Within ML-r²SCAN with spin–orbit coupling, Mg2GeTe2Se2 (C2, #5) is found to have a r2SCAN band gap with spin-orbit coupling of 1.32 eV. CsHgBiTe3 (Cmc21) was studied in ML-r²SCAN with spin–orbit coupling, where its r2SCAN band gap with spin-orbit coupling equals 0.36 eV. GaSiS3 (P-31m, #162) was studied in ML-r²SCAN with spin–orbit coupling, where its r2SCAN band gap with spin-orbit coupling equals 1.65 eV. Sr4Al6PoO12 (I-43m) was studied in ML-r²SCAN with spin–orbit coupling, where its r2SCAN band gap with spin-orbit coupling equals 2.70 eV. Within ML-r²SCAN with spin–orbit coupling, mullite-type Ga4Bi2O9 is found to have a r2SCAN band gap with spin-orbit coupling of 3.31 eV. Within ML-r²SCAN with spin–orbit coupling, O8H18Ge2 (Pbcm) is found to have a r2SCAN band gap with spin-orbit coupling of 4.81 eV. RhTe6Cl3 (R-3c, #167) was studied in ML-r²SCAN with spin–orbit coupling, where its r2SCAN band gap with spin-orbit coupling equals 1.18 eV. C5H22B11NSn (P-1, #2) was studied in ML-r²SCAN with spin–orbit coupling, where its r2SCAN band gap with spin-orbit coupling equals 3.77 eV. Zn3NiO4 (Pmn21, #31) was studied in ML-r²SCAN with spin–orbit coupling, where its r2SCAN band gap with spin-orbit coupling equals 0.77 eV. calcium bichromate (F-43m, #216) was studied in ML-r²SCAN with spin–orbit coupling, where its r2SCAN band gap with spin-orbit coupling equals 2.71 eV. RbK2ScSe3 (Pnnm) was studied in ML-r²SCAN with spin–orbit coupling, where its r2SCAN band gap with spin-orbit coupling equals 2.66 eV. Within ML-r²SCAN with spin–orbit coupling, GaInK2Te4 (I-4, #82) is found to have a r2SCAN band gap with spin-orbit coupling of 1.59 eV. Within ML-r²SCAN with spin–orbit coupling, LiPb2AuSe4 (C2, #5) is found to have a r2SCAN band gap with spin-orbit coupling of 0.58 eV. Te12H14MnN2O8 (C2/m) was studied in ML-r²SCAN with spin–orbit coupling, where its r2SCAN band gap with spin-orbit coupling equals 0.89 eV. SnRhTh (F-43m, #216) was studied in ML-r²SCAN with spin–orbit coupling, where its r2SCAN band gap with spin-orbit coupling equals 0.50 eV. H2MgHf2Se6 (C2/m, #12) was studied in ML-r²SCAN with spin–orbit coupling, where its r2SCAN band gap with spin-orbit coupling equals 1.26 eV.